Machine-learning estimates, not calculations

crystal  symmetry  case  method  migration barrier [eV]
ordered zinc-blende Si0.5Ge0.5  F-43m, cubic  Ni diffusing interstitially, neutral charge state  estimated r²SCAN  0.47
tetragonal SnO  P4/nmm, tetragonal  K diffusing interstitially, 1+ charge state  surrogate r²SCAN  0.63
zircon-type HfSiO4  I4_1/amd, tetragonal  Sc diffusing interstitially, 1+ charge state  ML-HSE  0.33
ZnO  P63mc  Cr migration by the interstitial mechanism, wurtzite, charge +1  ML-predicted r²SCAN  0.64
diamond-cubic Ge  Fd-3m, cubic  Mn diffusing interstitially, 2+ charge state  ML-predicted r²SCAN  0.51
θ-Al2O3  C2/m, monoclinic  Mo diffusing interstitially, 1+ charge state  estimated r²SCAN  0.62
wurtzite GaN  P6_3mc, hexagonal  diffusion of the Zr_Ga-V_Ga complex, 2- charge state  ML-r²SCAN  2.39
bcc Nb  Im-3m, cubic  N diffusing interstitially  estimated r²SCAN  1.25
TaC  Fm-3m  S migration by the vacancy mechanism, rock-salt, on Ta's site, paired with a vacancy of Ta  estimated r²SCAN  4.78
rhombohedral YOF  R-3m, rhombohedral  Br diffusing interstitially, 1+ charge state  surrogate r²SCAN  1.27
La2O3  P-3m1  Ba migration by the vacancy mechanism, hexagonal, on La's site, paired with a vacancy of La, charge -4  estimated HSE  1.92
zinc-blende ZnTe  F-43m, cubic  S diffusing interstitially, 2+ charge state  ML-HSE  0.8
C54 TiSi2  Fddd, orthorhombic  diffusion of the Sn_Si-V_Si complex  ML-r²SCAN  1.1
bcc Ta  Im-3m, cubic  diffusion of the Br_Ta-V_Ta complex  estimated r²SCAN  1.1
rock-salt MgO  Fm-3m, cubic  diffusion of the P_Mg-V_Mg complex, 1- charge state  estimated HSE  2.45
orthorhombic YF3  Pnma, orthorhombic  N diffusing interstitially, 3+ charge state  estimated r²SCAN  0.91
CoSi2  Fm-3m  Se migration by the vacancy mechanism, fluorite-type, on Co's site, paired with a vacancy of Co  estimated r²SCAN  2.98
zinc-blende GaSb  F-43m, cubic  diffusion of the Si_Ga-V_Ga complex, 1+ charge state  surrogate r²SCAN  1.88
HfO2  P21/c  N migration by the interstitial mechanism, monoclinic, charge -1  estimated r²SCAN  1.91
3C-SiC  F-43m, cubic  diffusion of the O_C-V_C complex, neutral charge state  ML-predicted r²SCAN  4.22
cuprite Cu2O  Pn-3m, cubic  Ga diffusing interstitially, 3+ charge state  ML-estimated r²SCAN  0.49
zinc-blende AlAs  F-43m, cubic  Si diffusing interstitially, neutral charge state  surrogate r²SCAN  0.87
TaN  P-6m2  Zr migration by the vacancy mechanism, WC-type, on N's site, paired with a vacancy of N  surrogate r²SCAN  4.82
zinc-blende BAs  F-43m, cubic  Ge diffusing interstitially, neutral charge state  ML-estimated r²SCAN  1.48